Estimates for ideal, clean interfaces

FeCo(110) on a Sn(100) substrate was studied in surrogate r²SCAN+rVV10, where its interfacial work of separation equals 2.8 J/m². Within surrogate r²SCAN+rVV10, F-43m CdSe(111)A on P42/mnm MnO2(100) is found to have an interfacial work of separation of 0.7 J/m². Nb2GaC(0001) on a ThTe(110) substrate was studied in surrogate r²SCAN+rVV10, where its interfacial work of separation equals 2.9 J/m². VNi3(001) on a Cu3Al(001) substrate was studied in surrogate r²SCAN+rVV10, where its interfacial work of separation equals 3.8 J/m². CuAu3(100) on a HfRu(100) substrate was studied in surrogate r²SCAN+rVV10, where its interfacial work of separation equals 4.1 J/m². Within surrogate r²SCAN+rVV10, NaI(100) on a RuSi(110) substrate is found to have an interfacial work of separation of 0.4 J/m². GeSb2Te4(0001) on a SrAgP(0001) substrate was studied in surrogate r²SCAN+rVV10, where its interfacial work of separation equals 0.9 J/m². P42/nmc ZrO2(100) on P63mc AlN(11-20) was studied in surrogate r²SCAN+rVV10, where its interfacial work of separation equals 2.1 J/m².